# Surrogate-model predictions for real and hypothetical materials (not first-principles results)

film of Cu(100) on MgAg(100), fit 2 by ML-r2SCAN+rVV10 (remark: this method failed a lab check) => work of separation 2.52 J/m²
film of CdCl2(0001) on Bi2O2Se(101) by ML-r2SCAN+rVV10 (remark: this method failed a lab check) => work of separation 0.21 J/m²
film of TiAlN2(001) [rock salt (100)] on KHF2(11-20) [R-3m] by ML-r2SCAN+rVV10 (remark: this method failed a lab check) => work of separation 0.93 J/m²
P63/mmc Zr(0001) on Pm-3m SrTl(100) by ML-r2SCAN+rVV10 (remark: this method failed a lab check) => work of separation 2.47 J/m²